Approximate values from a learned model for materials that may not exist (not calculations).

Compound & Symmetry & Theory & Colour CIELAB (L*) \\
\hline
Cd6O5F & C2/m & ML-r2SCAN & 39.0 \\
Mn$_8$Au$_2$Cu & C2/m, No. 12 & ML-r2SCAN & 77.1 \\
Ba$_2$Zn$_2$Sn$_3$ & Cmcm, No. 63 & ML-r2SCAN & 79.5 \\
La$_4$MgZn & P4/mmm, No. 123 & ML-r2SCAN & 83.6 \\
CaTaCu2As3 & P2221 & ML-r2SCAN & 70.9 \\
Zr$_{10}$In$_3$Sb$_3$ & P-62m, No. 189 & ML-r2SCAN & 77.1 \\
Hf$_2$TiPd$_4$Rh$_3$Au$_5$ & P4mm, No. 99 & ML-r2SCAN & 79.2 \\
Rh2GeAl & P4mm & ML-r2SCAN & 74.0 \\
Ta$_2$NbRh$_3$ & P4/mmm, No. 123 & ML-r2SCAN & 81.6 \\
Y$_4$Sc$_3$S$_8$ & I4/mmm, No. 139 & ML-r2SCAN & 48.3 \\
Mn4GeRu3Rh2 & R3m & ML-r2SCAN & 80.7 \\
Ba3Zn4 & Immm & ML-r2SCAN & 83.3 \\